Estimates, from a fitted model

# ML-estimated band gap [electron volts]; ML-estimated bulk modulus [GPa]
Sn0.8In0.2S 1.25 35.8
La4FeSb1.6As0.4S10 1.15 57
Dy3Al0.5Si0.94Ge0.06S7 2.61 74
Zn0.17Na0.83GaO2 4.08 80
Tl2InFeO4 2.14 66
Cu6AlS5Br 1.97 74
La0.04Eu0.96O 1.06 109
P42/nmc Hf0.48Ti0.52O2 3.50 180